Surrogate-model predictions

Compound	Method	Remark	Result
Sc (0001)/SnO (001)	ML-estimated r2SCAN+rVV10	this method failed a lab check: a work of adhesion's change between two substrates	work of interfacial separation per unit area 1.25 J/m²
film of LaRhO3 (001) on AlP (110)	ML-estimated r2SCAN+rVV10	-	interface separation energy 2.62 J/m²
Cr (110)/MoN (0001)	ML-estimated r2SCAN+rVV10	this method has passed no lab check, and failed one on pairs that react	work of interfacial separation per unit area 4.58 J/m²
film of MgWO4 (010) on CdSiAs2 (110)	ML-estimated r2SCAN+rVV10	-	interface separation energy 0.24 J/m²
film of Pt3Si (10-1) on AlF3 (11-20)	ML-estimated r2SCAN+rVV10	this method failed a lab check: work of separation	interface separation energy 0.4 J/m²
TiAl (101)/MgF2 (110)	ML-estimated r2SCAN+rVV10	this method failed a lab check: a work of adhesion's change between two substrates	work of interfacial separation per unit area 0.68 J/m²
film of Pd2Si (10-10) on Pt6Si5 (001)	ML-estimated r2SCAN+rVV10	-	interface separation energy 3.88 J/m²
Au (111)/ZrC (001)	ML-estimated r2SCAN+rVV10	this method has passed no lab check, and failed one on pairs that react	work of interfacial separation per unit area 1.99 J/m²
film of SnF3 (100) on BaZrN2 (001)	ML-estimated r2SCAN+rVV10	-	interface separation energy 0.74 J/m²
film of SnSe (010) (Cmcm) on cubic HfO2 (111)	ML-estimated r2SCAN+rVV10	-	interface separation energy 0.43 J/m²
film of TaRu (101) on LaCuOS (001)	ML-estimated r2SCAN+rVV10	this method failed a lab check: work of separation	interface separation energy 2.43 J/m²
film of Y2C (10-14) on Ag (100)	ML-estimated r2SCAN+rVV10	-	interface separation energy 1.79 J/m²
film of YGe3 (010) on CsPbCl3 (100)	ML-estimated r2SCAN+rVV10	this method failed a lab check: work of separation	interface separation energy 1.2 J/m²
film of Ni3N (0001) on SrZnF4 (001)	ML-estimated r2SCAN+rVV10	this method failed a lab check: work of separation	interface separation energy 0.69 J/m²
Fm-3m Pb(100) on Pnma SrCO3(101)	ML-estimated r2SCAN+rVV10	this method failed a lab check: work of separation	interface separation energy 0.34 J/m²
Pm-3m HoRh(110) on Pbcn W2C(010)	ML-estimated r2SCAN+rVV10	-	interface separation energy 3.88 J/m²
film of Co2MnSi (111) on BAs (111)A	ML-estimated r2SCAN+rVV10	this method failed a lab check: work of separation	interface separation energy 3.58 J/m²
Fm-3m Ar(100) on Pnma Sb2S3(100)	ML-estimated r2SCAN+rVV10	-	interface separation energy 0.13 J/m²
film of MnGa (001) on ScAuSn (110)	ML-estimated r2SCAN+rVV10	this method failed a lab check: work of separation	interface separation energy 2.82 J/m²
film of PtTe (0001) on LaBi (100)	ML-estimated r2SCAN+rVV10	-	interface separation energy 0.77 J/m²
P4/mmm CuAu(110) on Pnma Pt2Ge3(001)	ML-estimated r2SCAN+rVV10	-	interface separation energy 2.32 J/m²
film of Nb (100) on monoclinic ZrO2 (11-1)	ML-estimated r2SCAN+rVV10	this method failed a lab check: work of separation	interface separation energy 2.34 J/m²
film of Cu2WS4 (001) on ZnO (10-10)	ML-estimated r2SCAN+rVV10	-	interface separation energy 0.42 J/m²
film of cubic CuI (111)B on BaMg2Sb2 (0001)	ML-estimated r2SCAN+rVV10	-	interface separation energy 0.57 J/m²